All results below come from a machine-learned surrogate that estimates what the named method would give; none is a calculation or measurement. Some random noise has been added.

With exchange and correlation described by ML-estimated DFT-HSE06, the binding energy (positive if they attract) (between neutral defects) for vanadium at an interstitial site next to boron at an interstitial site in beta-gallium(III) oxide (C2/m) is -0.50 eV.
The binding energy of the complex for neutral defects (positive if bound) obtained with ML-estimated DFT-HSE06 for interstitial iron complexed with a substitutional lithium impurity at the aluminum site in theta-aluminium oxide is 7.8 eV.
This section concerns a complex of titanium at an interstitial site and phosphorus replacing oxygen in rock-salt magnesium monoxide, whose association energy (energy released on pairing) for neutral defects in ML-estimated DFT-HSE06 is 5.96 eV.
At the ML-estimated DFT-HSE06 level, the pair binding energy (energy of the isolated neutral defects minus that of the neutral pair) for an added Ni atom on top of the layer immediately neighbouring Ag at a site normally held by Te in 1L-MoTe2 is 0.9 eV.
Going by ML-estimated DFT-HSE06, the pair binding energy for neutral defects (energy cost of separating the pair) for the S-Cd pair (SO–CdSn) in α-tin monoxide (P4/nmm, No. 129) should be about 0.8 eV.
Method: ML-estimated DFT-HSE06; property: binding energy (positive if they attract) (between neutral defects); structure: the Se_O-Ba_Zr complex in zircon (ZrSiO4); value: 1.62 eV.
Going by ML-estimated DFT-HSE06, the pair binding energy (neutral defects, isolated defects minus complex) for a pair made of an interstitial Cr atom and an interstitial H atom in 2H-WS2 (#194) should be 1.81 eV.
[ML-estimated DFT-HSE06] The association energy for neutral pair from neutral constituents (energy cost of separating the pair) for interstitial Hf next to interstitial Na in α-Al2O3 (R-3c) is 0.0 eV.
